ZrInGe2 in P4/mmm, tetragonal was studied in ML-DFT (r2SCAN), where its rms Fermi velocity equals 8.2 ×10⁵ m/s.

Within ML-DFT (r2SCAN), Sr9In3N2 in P-3m1, trigonal is found to have a rms Fermi velocity of 3.05 ×10⁵ m/s.

Within ML-DFT (r2SCAN), Y3NiSi3 in Imm2, orthorhombic is found to have a rms Fermi velocity of 3.05 ×10⁵ m/s.

Within ML-DFT (r2SCAN), RbSc3Zr4B12O2 in P-6m2, hexagonal is found to have a rms Fermi velocity of 4.81 ×10⁵ m/s.